These calculated values have been blurred a little, so none is exact.

When the Lu-Ta pair (Lu_Hf–Ta_Hf) in baddeleyite-type hafnium oxide is treated with approximate HSE06 hybrid DFT, the binding energy of the complex (Fermi level at the host's own trapped hole's level, > 0 is attractive) is about -0.3 eV.
Result for the Be-Mg pair (Be_Ga–Mg_Ga) in β-gallium oxide (C2/m, #12), approximate HSE06 hybrid DFT level, binding energy of the complex (Be_Ga⁰ + Mg_Ga⁰ -> (Be_Ga-Mg_Ga)⁰, > 0 is attractive): 0.6 eV.
The approximate r2SCAN meta-GGA value of the binding energy of the complex (Al_Zn⁺ + Li_Zn⁻ -> (Al_Zn-Li_Zn)⁰, > 0 is attractive) for the Al-Li pair (Al_Zn–Li_Zn) in cubic zinc selenide is about 0.6 eV.
Approximate r2SCAN meta-GGA binding energy of the complex (N_Si⁺ + Pt_Si⁰ -> (N_Si-Pt_Si)⁺, > 0 is attractive) for the N-Pt pair (N_Si–Pt_Si) in diamond cubic silicon: about 1.38 eV.
The binding energy of the complex (Ga_Al²⁻ + Y_Al⁰ -> (Ga_Al-Y_Al)²⁻, > 0 is attractive) that approximate HSE06 hybrid DFT assigns to Ga on Al's site next to Y on Al's site in alpha-Al2O3 (R-3c) (remark: some electrons of Ga_Al(-2) may be the host's own) is about 0.29 eV.
For reference, the approximate HSE06 hybrid DFT binding energy of the complex (K_Sn⁻ + Hᵢ⁺ -> (K_Sn-Hᵢ)⁰, > 0 is attractive) for K on Sn's site next to interstitial H in alpha-SnO (P4/nmm) is 0.6 eV.
For the Zr-Zr pair (Zr_Al–Zr_Al) in sapphire (alumina), we find the approximate PBE0 binding energy of the complex (Zr_Al⁰ + Zr_Al⁰ -> (Zr_Al-Zr_Al)⁰, > 0 is attractive) to be about 1.36 eV.
[approximate PBE0] The binding energy of the complex (Mg_Hf²⁻ + Si_Hf⁰ -> (Mg_Hf-Si_Hf)²⁻, > 0 is attractive) for Mg on Hf's site next to Si on Hf's site in monoclinic HfO2 (P21/c) is about 0.15 eV.
The predicted binding energy of the complex (C_O²⁻ + Hf_Ga⁺ -> (C_O-Hf_Ga)⁻, > 0 is attractive) for C on O's site next to Hf on Ga's site in beta-Ga2O3 (C2/m), using approximate r2SCAN meta-GGA, is 0.6 eV.
